Y6Hf7MgSi2Sn7Se35 [#2]
functional: ML-hybrid DFT (HSE06)
estimated least direct gap: 1.58 eV